Estimates, from a fitted model

Columns: ML-estimated elastic constant C44 [GPa]; ML-estimated highest phonon frequency [THz]; ML-estimated heat conductivity [W/(cm K)]; ML-estimated formation energy [eV/atom]; ML-estimated Hill shear modulus [GPa]
MgMn₂ | 58, 9.6, 0.108, 0.00, 50
Ca₂.₉₉Ba₀.₀₁Fe₁.₉₆Al₀.₀₄Si₃O₁₂ | 83, 29, 0.074, -3.0, 90
Hf0.99Pt0.01C0.98 | 183, 14, 0.361, -1.1, 190
Li₂BeCdIn₂Te₆ | 16.3, 14, 0.0144, -0.61, 14
YPd (Pm-3m) | 33.6, 3.7, 0.497, -0.9, 32
TiB1.47Mo0.5 | 189, 22, 0.494, -0.9, 200
ZrSn₃ | 44.5, 5.4, 0.297, -0.45, 39
ErAlAu | 65, 8.5, 0.154, -0.8, 46
KC₃ | 4.74, 70, 0.128, 0.11, 13
Fe₀.₂₈Mn₀.₇₂ | 118, 9.1, 0.114, -0.05, 73
CaO2 | 52, 27, 0.055, -2.3, 56
Ni0.16Y0.84 | 21.9, 5.3, 0.0106, -0.20, 21
ScCoCl₅ | 9.8, 11, 0.0155, -1.8, 12
CaSb₃ | 21.2, 5.5, 0.097, -0.51, 20
germanium carbide | 178, 23, 5.4, 0.12, 160
Tl₂AgBiBr₆ | 8.5, 5.2, 0.00214, -0.76, 8
Ti(WO₄)₂ | 28.7, 31, 0.0370, -2.5, 33
GaSnFe₂ | 58, 8.1, 0.100, -0.09, 57
ZnH2 | 14.4, 54, 0.0501, 0.04, 16
LiSc1.9Zn0.1O4 | 68, 20, 0.0439, -3.3, 62
Pd₀.₁Cu₀.₉ | 74, 7.5, 2.24, -0.06, 50
RbBaF₃ | 14.0, 8.6, 0.0189, -3.6, 17
V₀.₉₃Cr₀.₀₇ (Im-3m, #229) | 34.2, 8.7, 0.266, -0.02, 46